Approximate values from a learned model for real and hypothetical materials (not simulated directly).

RbKAuBi in Pbcm, #57; ML-r2SCAN+rVV10 shifted to the HSE06 gap; refractive index n_c at 589 nm: 4.77